Values estimated by a neural network for known or invented materials (not calculations).

ML-r2SCAN+rVV10 run on amorphous Zn-W-Ge-Ga-O (cation ratio Zn:W:Ge:Ga = 73:13:12:2) (remark: a learned potential made the glass) finished: Young's modulus of elasticity = 78 GPa
ML-r2SCAN+rVV10 run on amorphous boron-oxygen-hydrogen (78 at.% B, 8 at.% O and 14 at.% H, ρ = 2.402 g/cm³) (remark: a learned potential made the glass) finished: Young's modulus of elasticity = 330 GPa
ML-r2SCAN+rVV10 run on amorphous germanium-antimony-tellurium-selenium (15 at.% Ge, 41 at.% Sb, 19 at.% Te and 25 at.% Se) (remark: a learned potential made the glass) finished: Young's modulus of elasticity = 25 GPa
ML-r2SCAN+rVV10 run on amorphous Ca-doped Ta2O5 (12 cation % Ca) (remark: a learned potential made the glass) finished: Young's modulus of elasticity = 88 GPa
ML-r2SCAN+rVV10 run on amorphous Hf/Si-doped Al2O3 (13 cation % Hf and 9 cation % Si) (remark: a learned potential made the glass) finished: Young's modulus of elasticity = 150 GPa
ML-r2SCAN+rVV10 run on amorphous Y55Zn29Sc16 oxynitride with 9% N (remark: a learned potential made the glass) finished: Young's modulus of elasticity = 108 GPa
ML-r2SCAN+rVV10 run on amorphous Si-P-B-O (cation ratio Si:P:B = 44:43:13) (remark: a learned potential made the glass) finished: Young's modulus of elasticity = 54 GPa
ML-r2SCAN+rVV10 run on amorphous Sn69Hf31 oxide (remark: a learned potential made the glass) finished: Young's modulus of elasticity = 134 GPa
ML-r2SCAN+rVV10 run on amorphous Si84Y10B6 oxide (remark: a learned potential made the glass) finished: Young's modulus of elasticity = 64 GPa
ML-r2SCAN+rVV10 run on amorphous Si-Hf-Zr-Ta-O (cation ratio Si:Hf:Zr:Ta = 60:20:17:3) (remark: a learned potential made the glass) finished: Young's modulus of elasticity = 78 GPa
ML-r2SCAN+rVV10 run on amorphous Zn-Te-Sn-O (cation ratio Zn:Te:Sn = 70:18:12) (remark: a learned potential made the glass) finished: Young's modulus of elasticity = 85 GPa
ML-r2SCAN+rVV10 run on amorphous Ga-In-Ta-O (cation ratio Ga:In:Ta = 40:33:27) (remark: a learned potential made the glass) finished: Young's modulus of elasticity = 103 GPa
ML-r2SCAN+rVV10 run on amorphous (Te0.52Ge0.42Ti0.06)O2 (remark: a learned potential made the glass) finished: Young's modulus of elasticity = 52 GPa
ML-r2SCAN+rVV10 run on amorphous germanium-tellurium-selenium-sulfur (28 at.% Ge, 14 at.% Te, 35 at.% Se and 23 at.% S) (remark: a learned potential made the glass) finished: Young's modulus of elasticity = 15 GPa
ML-r²SCAN run on amorphous zirconium-silicon-nitrogen (10 at.% Zr, 81 at.% Si and 9 at.% N) (remark: a learned potential made the glass; the modulus is about 15% above a fully relaxed glass's) finished: Young's modulus of elasticity = 106 GPa
ML-r2SCAN+rVV10 run on amorphous Si-Ca-B-O (cation ratio Si:Ca:B = 71:18:11) (remark: a learned potential made the glass) finished: Young's modulus of elasticity = 60 GPa
ML-r2SCAN+rVV10 run on amorphous B46Y24P17Ni13 oxide (remark: a learned potential made the glass) finished: Young's modulus of elasticity = 70 GPa
ML-r2SCAN+rVV10 run on amorphous Pb-Hf-Si-O (cation ratio Pb:Hf:Si = 53:35:12) (remark: a learned potential made the glass) finished: Young's modulus of elasticity = 53 GPa
ML-r2SCAN+rVV10 run on amorphous Hf-In-Ta-O (cation ratio Hf:In:Ta = 51:30:19) (remark: a learned potential made the glass) finished: Young's modulus of elasticity = 126 GPa
ML-r2SCAN+rVV10 run on amorphous Hf44Ga29Mg27 oxide (remark: a learned potential made the glass) finished: Young's modulus of elasticity = 132 GPa
ML-r²SCAN run on amorphous iron-nickel-barium-boron (60 at.% Fe, 15 at.% Ni, 4 at.% Ba and 21 at.% B) (remark: a learned potential made the glass; the modulus is about 15% above a fully relaxed glass's) finished: Young's modulus of elasticity = 132 GPa
ML-r2SCAN+rVV10 run on amorphous (Ga0.57Al0.43)2O3 (remark: a learned potential made the glass) finished: Young's modulus of elasticity = 133 GPa
ML-r2SCAN+rVV10 run on amorphous Sn66Ga25Zn9 oxide (remark: a learned potential made the glass) finished: Young's modulus of elasticity = 128 GPa
ML-r2SCAN+rVV10 run on amorphous Ge43S45Te12 (remark: a learned potential made the glass) finished: Young's modulus of elasticity = 27 GPa
ML-r2SCAN+rVV10 run on amorphous Hf53Si28Al14Co5 oxide (remark: a learned potential made the glass) finished: Young's modulus of elasticity = 116 GPa
ML-r2SCAN+rVV10 run on amorphous Nb-In-Ge-Te-O (cation ratio Nb:In:Ge:Te = 55:29:12:4) (remark: a learned potential made the glass) finished: Young's modulus of elasticity = 77 GPa
ML-r2SCAN+rVV10 run on amorphous Hf24.5Si7.7Al2.8O57.9N7.2 (remark: a learned potential made the glass) finished: Young's modulus of elasticity = 137 GPa
ML-r2SCAN+rVV10 run on amorphous Se33Zn32Ga19In16 oxide (remark: a learned potential made the glass) finished: Young's modulus of elasticity = 71 GPa
ML-r2SCAN+rVV10 run on amorphous Si64Te36 oxide (remark: a learned potential made the glass) finished: Young's modulus of elasticity = 55 GPa
ML-r2SCAN+rVV10 run on amorphous P28.5Y4.6O44.1N22.7 (remark: a learned potential made the glass) finished: Young's modulus of elasticity = 96 GPa
ML-r2SCAN+rVV10 run on amorphous indium-tellurium-selenium (3 at.% In, 89 at.% Te and 8 at.% Se) (remark: a learned potential made the glass) finished: Young's modulus of elasticity = 19 GPa
ML-r2SCAN+rVV10 run on amorphous (Si0.86Ti0.14)O2 (remark: a learned potential made the glass) finished: Young's modulus of elasticity = 63 GPa